Estimates for ideal, clean interfaces

## Pm-3m FeRh(110) on Im-3m W(110)
ML-estimated r²SCAN+rVV10 results
interface separation energy: 4.8 J/m²